Calculated results with some random noise added

rhombohedral LaAlO3 (space group R-3c), vacancy on the oxygen site / approximate HSE06 / +2/+1 transition level relative to the CBM (downward) 1.88 eV
monoclinic HfO2, Mg on the Hf sublattice adjacent to the Sn-on-Hf substitution / approximate HSE06 / -2/-4 thermodynamic level below the CBM 0.63 eV
β-Ga2O3, F on O's site next to a vacancy of O / approximate HSE06 / binding energy (positive if they attract) (between neutral defects) 0.74 eV
2H-MoS2 (space group P63/mmc), nearest-neighbour pair of a single P atom replacing S and Nb on the Mo sublattice / approximate HSE06 / binding energy (positive if they attract) (Nb_Mo(-1) + P_S(-1) + h⁺ → Nb_Mo–P_S(-1)) 0.2 eV
Hf0.5Zr0.5O2 in hafnia's polar orthorhombic form, with Hf and Zr in alternate (001) planes, nearest-neighbour configuration of a vacancy left by a missing O atom and Y on the Hf sublattice / approximate HSE06 / reaction energy gain for Y_Hf(-1) + v_O(-2) → Y_Hf–v_O(-3) 0.03 eV
BN (space group F-43m), nearest-neighbour configuration of substitutional S on the N site and S substituting for N / approximate HSE06 / pair binding energy (S_N(+1) + S_N(+1) → S_N–S_N(+2)) -0.54 eV
zinc-blende SiGe, As on the Si sublattice in the first coordination shell of the F_i defect, an ordered alloy / approximate HSE06 (remark: F_i can rearrange into a lower defect) / binding energy (positive if they attract) (As_Si(+1) + F_i(-1) → As_Si–F_i(0)) 0.61 eV
C (space group Fd-3m), complex of arsenic replacing a carbon atom and interstitial hydrogen / approximate HSE06 / binding energy (positive if they attract) (As_C(+1) + H_i(-1) → As_C–H_i(0)) 1.31 eV
sinoite (Si2N2O), vacancy of O next to a vacancy of O / approximate HSE06 / binding energy (positive if they attract) (between neutral defects) -0.04 eV
tungstenite (WS2) (space group P63/mmc), Cl on S's site next to Cl on S's site / approximate HSE06 / binding energy (positive if they attract) (Cl_S(0) + Cl_S(+1) → Cl_S–Cl_S(+1)) 0.24 eV
cubic Y2O3 (space group Ia-3), 1NN complex of substitutional F on the O site with F at a site normally held by O / approximate HSE06 / ε(-1/-2) above the valence band maximum 5.69 eV
TiN (space group Fm-3m), migration of interstitial carbon, rock-salt / approximate r2SCAN / migration barrier (in all three dimensions) 1.59 eV